Estimated by a model fitted to DFT

- VH2(111)/PtTe2(0001) interface: surrogate r²SCAN+rVV10 work of separation 0.88 J/m2
- Mo(100)/TaSe3(001) interface: surrogate r²SCAN+rVV10 work of separation 2.61 J/m2